Learned estimates of DFT results for possibly hypothetical materials:

formula & space group & case & method & remark & result \\
\hline
amorphous Sb43Al38Sc19 oxide & - & - & ML-r2SCAN & a learned potential made the glass & predicted gap with tail states 3.12 eV \\
rhombohedral Ti$_2$CrTaSi & R3m & - & ML-r2SCAN & - & predicted band gap 0.00 eV \\
orthorhombic CaYO$_3$ & Ibca & (1 1 1) surface plane & ML-r2SCAN & - & ionization potential 4.88 eV \\
Ga2S3 & P61 & (11-20) surface, from the bulk band edges & ML-r2SCAN & - & ionization potential 6.31 eV \\
Ga7AlAs8 & F-43m & Mo on As's site & ML-HSE06 & further charges may be stable & transition level above valence band (0/-1) 0.83 eV \\
a-Fe$_{41}$B$_{42}$Hf$_7$Ti$_{10}$ & - & - & ML-r2SCAN & a learned potential made the glass & formation energy -0.20 eV/atom \\
Re (0001) on zinc blende-type SiC (110) & - & - & ML-r2SCAN+rVV10 & this method failed a lab check & work of separation 3.95 J/m² \\
tetragonal Cr$_3$RhCo$_4$ & I4/mmm & - & ML-r2SCAN & - & bulk modulus 161 GPa \\
LaScO3/CaSnO3 on SrTiO3(001) & - & - & an ML model of a dielectric-dependent hybrid + spin-orbit coupling & this method failed a lab check & electron barrier from the first layer into the second -2.00 eV \\
Pb (111)/1L BiOBr contact & - & - & ML-r2SCAN+rVV10 & - & unrelaxed work of separation 0.31 J/m² \\
CaBeSn2As4 & I-4 & Ca vacancy & ML-r2SCAN+rVV10 with HSE06 band edges & further charges may be stable & transition level above valence band (+1/0) 0.18 eV \\
Ta6O3N & R3 & neutral O vacancy, O-rich & ML-r2SCAN & - & defect formation energy 4.33 eV \\
a-Sb$_{43}$Ga$_{15}$Ge$_{20}$S$_{22}$ & - & - & ML-r2SCAN with HSE06's shift & a learned potential made the glass; this method failed a lab check & predicted Tauc gap 0.32 eV \\
cubic ordered Ba$_{0.25}$Sr$_{0.75}$O & Pm$\bar{3}$m & - & ML-r2SCAN & without LO-TO splitting & top optical phonon 304 cm⁻¹ \\
P42/mnm IrO2(100) on Pm-3m BaSnO3(110), fit 2 & - & - & ML-r2SCAN+rVV10 with HSE06 band edges & this method failed a lab check & electron barrier -0.02 eV \\
rhombohedral BaSiF$_6$ & R$\bar{3}$ & - & ML-HSE06 & - & electronic permittivity 2.15 \\
Cu (001) on La$_2$SiO$_5$ (100) & - & - & ML-r2SCAN+rVV10 with HSE06 band edges & - & electron barrier 2.60 eV \\
aluminum containing dissolved phosphorus at 450 kelvin & - & - & ML-r2SCAN & - & free energy of segregation to grain boundaries -0.61 eV \\
amorphous 51.9SiO$_2$–25.2K$_2$O–23P$_2$O$_5$ (mol%) & - & - & ML-r2SCAN+rVV10 & a learned potential made the glass & density 2.40 g/cm³ \\
amorphous Hf0.8Ba0.2O1.1N0.47 on GaN & - & - & ML-r2SCAN with hybrid band edges & a learned potential made the glass; this method failed a lab check & electron barrier 1.41 eV \\
trigonal Ca$_2$Y$_4$Cu$_2$Ni$_{15}$Ag$_{15}$ & P3m1 & (10$\bar{1}$1) surface plane & ML-r2SCAN & - & surface energy 1.26 J/m² \\
monoclinic Hf$_2$CoIn & C2/m & - & ML-r2SCAN & - & resistivity at 300 K 68 μΩ cm \\
Ni2GeSb & P-6m2 & - & ML-r2SCAN+rVV10 & - & predicted band gap 0.00 eV \\
LiH (100) (Fm$\bar{3}$m)/CaPdF$_6$ (01$\bar{1}$2) (R$\bar{3}$) interface & - & - & ML-r2SCAN+rVV10 with HSE06 band edges & - & valence offset (film less substrate) 2.95 eV \\